These calculated values have been blurred a little, so none is exact

ordered Hf0.5Zr0.5O2 in #7, lanthanum atom occupying a hafnium lattice site paired with a lanthanum atom occupying a hafnium lattice site (La_Hf–La_Hf), an ordered alloy by approximate HSE06 (remark: La_Hf–La_Hf(-2) can rearrange into a lower defect; La_Hf–La_Hf can rearrange into a lower defect) => association energy for La_Hf′ + La_Hf′ → (La_Hf-La_Hf)′′ (positive means attraction) -0.24 eV
cubic CdTe, indium atom occupying a cadmium lattice site paired with an indium atom occupying a cadmium lattice site (In_Cd–In_Cd) by approximate HSE06 => association energy for In_Cd• + In_Cd• + 2 e⁻ → (In_Cd-In_Cd)× (positive means attraction) -0.01 eV
MgO (magnesium oxide) in #225, hydrogen interstitial defect paired with a lithium atom occupying a magnesium lattice site (H_i–Li_Mg) by approximate HSE06 => association energy for Li_Mg′ + H_i′ → (Li_Mg-H_i)′′ (positive means attraction) -0.12 eV
C-type Y2O3, yttrium vacancy paired with a fluorine atom occupying an oxygen lattice site (V_Y–F_O) by approximate HSE06 => association energy for F_O• + V_Y′′′ → (F_O-V_Y)′′ (positive means attraction) 1.4 eV
α-quartz SiO2 in #154, potassium interstitial defect paired with an aluminum atom occupying a silicon lattice site (K_i–Al_Si) by approximate HSE06 => association energy for Al_Si′ + K_i• → (Al_Si-K_i)× (positive means attraction) 0.82 eV
sinoite (Si2N2O), hydrogen interstitial defect paired with the oxygen vacancy (H_i–V_O) by approximate HSE06 => association energy for V_O× + H_i′ → (V_O-H_i)′ (positive means attraction) 1.06 eV
InGaZnO4 (indium gallium zinc oxide) in #10, gallium vacancy paired with a hafnium atom occupying an indium lattice site (V_Ga–Hf_In), an ordered alloy by approximate HSE06 (remark: Hf_In–v_Ga can rearrange into a lower defect; v_Ga can rearrange into a lower defect) => association energy for Hf_In• + V_Ga′′′ → (Hf_In-V_Ga)′′ (positive means attraction) 1.26 eV
2H-MoS2, molybdenum vacancy paired with a chlorine atom occupying a sulfur lattice site (V_Mo–Cl_S) by approximate HSE06 => association energy for Cl_S× + V_Mo′′ → (Cl_S-V_Mo)′′ (positive means attraction) 2.48 eV